Surrogate-model predictions

rock-salt LiI(110) with an orthorhombic InOF(101) overlayer by surrogate r2SCAN+rVV10 → ideal work of separation 0.8 J m-2
rhombohedral PdCoO2(01-12) with a monoclinic TaAs2(20-1) overlayer by surrogate r2SCAN+rVV10 → ideal work of separation 1.6 J m-2
orthorhombic Mo2C(101) with a TiSi2(010) (Cmcm) overlayer by surrogate r2SCAN+rVV10 → ideal work of separation 4.7 J m-2
paraelectric BaAl2O4(10-10) with a hexagonal BaAg5(0001) overlayer by surrogate r2SCAN+rVV10 (remark: this method failed a lab check: work of separation) → ideal work of separation 1.6 J m-2
hexagonal Sc2O2S(0001) with a cubic BaSnO3(100) overlayer by surrogate r2SCAN+rVV10 → ideal work of separation 1.6 J m-2
bcc Li(100) with a trigonal Ti2O(10-10) overlayer by surrogate r2SCAN+rVV10 → ideal work of separation 1.9 J m-2
Y(0001)/WB(110) interface by surrogate r2SCAN+rVV10 (remark: this method has passed no lab check, and failed one on pairs that react) → ideal work of separation 3.6 J m-2
cubic Si(110) with a cubic YZn(100) overlayer by surrogate r2SCAN+rVV10 (remark: this method failed a lab check: work of separation) → ideal work of separation 3.2 J m-2
Pm-3m RuAl(111) on Fm-3m NbN(100) by surrogate r2SCAN+rVV10 → ideal work of separation 3.5 J m-2
tetragonal InBi(001) with a monoclinic Ta2Se3(10-1) overlayer by surrogate r2SCAN+rVV10 → ideal work of separation 0.4 J m-2
orthorhombic Sn2S3(101) with an orthorhombic ZrGe2(021) overlayer by surrogate r2SCAN+rVV10 (remark: this method failed a lab check: work of separation) → ideal work of separation 0.6 J m-2
defect chalcopyrite ZnAl2Te4(100) with a tetragonal Ba3In2O6(001) overlayer by surrogate r2SCAN+rVV10 → ideal work of separation 0.3 J m-2